At the ML-r2SCAN+rVV10 level, Si0.45In0.36Zn0.19O1.63 glass (remark: a learned potential made the glass) shows a Young's modulus of elasticity of 84 GPa.